| Formula | Symmetry | Functional | Shear modulus μ [GPa] |
|---|---|---|---|
| HgIn2Si6S2 | P-3m1 | ML-r2SCAN+rVV10 | 24.6 |